Machine-learning estimates, not calculations

## Fm-3m YSe(100) on Cmcm BaPd(010)
ML-estimated r²SCAN+rVV10 results
W_sep: 0.6 J m-2

## tetragonal CuAu (001) with a hexagonal Zr (0001) overlayer
ML-estimated r²SCAN+rVV10 results
W_sep: 4 J m-2

## hexagonal Cd (0001) with a cubic ScSe (100) overlayer
ML-estimated r²SCAN+rVV10 results
W_sep: 0.7 J m-2

## cubic CsPbF3 (110) with a wolframite-type InNbO4 (010) overlayer
ML-estimated r²SCAN+rVV10 results
W_sep: 0.8 J m-2

## Bi(0001) on LiCl(110) (rock salt structure)
ML-estimated r²SCAN+rVV10 results
remark: this method failed a lab check: a work of adhesion's change between two substrates
W_sep: 0.2 J m-2

## Pm-3m LaZn(110) on Pm-3m ScRh3(100)
ML-estimated r²SCAN+rVV10 results
W_sep: 4.1 J m-2

## hexagonal Ru (0001) with a monoclinic NbSb2 (10-1) overlayer
ML-estimated r²SCAN+rVV10 results
W_sep: 2.6 J m-2

## VSi2 (0001) (C40 structure)/V (110) interface
ML-estimated r²SCAN+rVV10 results
remark: this method has passed no lab check, and failed one on pairs that react
W_sep: 5.1 J m-2

## hexagonal WSe2 (0001) with a trigonal SiTe2 (10-10) overlayer
ML-estimated r²SCAN+rVV10 results
remark: this method failed a lab check: work of separation
W_sep: 0.2 J m-2

## MgCu2-type ScNi2 (110) with an ε-Cu15Si4 (110) overlayer
ML-estimated r²SCAN+rVV10 results
W_sep: 4 J m-2

## wurtzite-stannite Cu2MgSiS4 (010) with a rutile-type RuO2 (110) overlayer
ML-estimated r²SCAN+rVV10 results
remark: this method failed a lab check: work of separation
W_sep: 1.1 J m-2

## trigonal CdAs2O6 (10-12) with a trirutile MgSb2O6 (100) overlayer
ML-estimated r²SCAN+rVV10 results
W_sep: 1.1 J m-2

## Pnma Nb2C(100) on Immm Nb3B4(001)
ML-estimated r²SCAN+rVV10 results
W_sep: 4.8 J m-2

## BaSO4 (100) (baryte structure)/Al3Sc (111) interface
ML-estimated r²SCAN+rVV10 results
remark: this method failed a lab check: a work of adhesion's change between two substrates
W_sep: 0.7 J m-2

## tetragonal ZnSiAs2 (100) with a cubic CaS (100) overlayer
ML-estimated r²SCAN+rVV10 results
W_sep: 0.3 J m-2

## tetragonal CaMoO4 (112) with a body-centered cubic Na (110) overlayer
ML-estimated r²SCAN+rVV10 results
remark: this method failed a lab check: work of separation
W_sep: 0.8 J m-2